1. ScMg₂Sn (R3m): ML-PBEsol+SOC electrical resistivity at 300 K 24 μΩ cm
2. CaYSeS (R3m): ML-r²SCAN electrical resistivity at 300 K 29 μΩ cm
3. BaRe₃N₆ (P-62m): ML-r²SCAN electrical resistivity at 300 K 124 μΩ cm
4. Sc4MgAg (P4/mmm): ML-GGA-PBEsol electrical resistivity at 300 K 47 μΩ cm
5. Au₃TiIr₄ (P-43m): ML-r²SCAN electrical resistivity at 300 K 24 μΩ cm
6. Co₃RhSi₈ (Pm-3m): ML-GGA-PBEsol electrical resistivity at 300 K 11 μΩ cm
7. Zr4MnAs4Ir3 (P4/mmm): ML-r²SCAN electrical resistivity at 300 K 69 μΩ cm
8. Y₆In₃Fe₃N₄ (Pmna): ML-PBEsol+SOC electrical resistivity at 300 K 85 μΩ cm
9. ZrIrZn₁₁ (C2/m): ML-PBEsol+SOC electrical resistivity at 300 K 30 μΩ cm
10. Mn3PtC (Pm-3m): ML-GGA-PBEsol electrical resistivity at 300 K 62 μΩ cm
11. CrCo₈SnPt₁₀ (Cmmm): ML-GGA-PBEsol electrical resistivity at 300 K 14 μΩ cm
12. TmThRu₂ (Pm-3m): ML-r²SCAN electrical resistivity at 300 K 7 μΩ cm